A fitted model's guesses (not simulated directly).

La₅Al₂Ag₂Pd₃ in Pmn2₁, orthorhombic by ML-r²SCAN => shear modulus 17.8 GPa
Ca₂Y₂CuAu₃Mg₄ in P3̄m1, trigonal by ML-r²SCAN => shear modulus 20.2 GPa
LiK₃Nb₄O₁₂ in Amm2, orthorhombic by ML-r²SCAN => shear modulus 73 GPa
Y16Bi15AsO48 in R3 by ML-r²SCAN => shear modulus 36.3 GPa
Bi₂MgSe₄ in R3̄m, rhombohedral by ML-r²SCAN+rVV10 => shear modulus 21.4 GPa
KTl2CrF6 in Fm-3m by ML-r²SCAN => shear modulus 16.3 GPa
La₃Pt₈Au in R3m, rhombohedral by ML-r²SCAN => shear modulus 56 GPa
Lu₂Zr₆Pt₆CN in Cmme, orthorhombic by ML-r²SCAN => shear modulus 62 GPa